Estimated by a model fitted to DFT

According to estimated HSE, Br on O's site next to interstitial N in alpha-quartz SiO2 [P3221] (remark: shallow levels aren't counted) has a (+3/+2) thermodynamic transition level below the conduction band edge of 7.49 eV.
According to estimated r²SCAN, vacancy-assisted diffusion of substitutional Be on Hf sites in HfO2 [Pca21] (polar orthorhombic, 6- charge state) has a migration barrier of 1.87 eV.
At the ML-estimated HSE level, the Fe_{i}-Si_{i} complex in Si (remark: shallow levels aren't counted) shows a (+2/+1) thermodynamic transition level above the valence band edge of 0.15 eV.
At the ML-estimated HSE level, the Se_{Si}-Si_{C} complex in 4H-SiC shows a pairing energy (EF at the CBM, positive means attraction) of 1.24 eV.
According to ML-HSE, the Br_{O}-H_{i} complex in theta-Al2O3 (remark: shallow levels aren't counted) has a (+2/0) thermodynamic transition level above the valence band edge of 3.7 eV.
According to ML-estimated HSE, the Cr_{i}-F_{i} complex in GaN has a pairing energy ((Cr_{i}-F_{i})•• formed from Cr_{i}•• + F_{i}×, positive means attraction) of 1.62 eV.
At the estimated HSE level, the Te_{O}-H_{i} complex in beta-Ga2O3 shows a pairing energy (EF at the CBM, positive means attraction) of 0.13 eV.
According to estimated HSE, the H_{i}-Ni_{i} complex in monoclinic ZrO2 [P21/c] has a pairing energy ((H_{i}-Ni_{i})•• formed from H_{i}• + Ni_{i}•, positive means attraction) of -0.06 eV.
At the ML-HSE level, the As_{Ge}-F_{Ge} complex in Ge (remark: shallow levels aren't counted) shows a (+2/+1) thermodynamic transition level below the conduction band edge of 0.56 eV.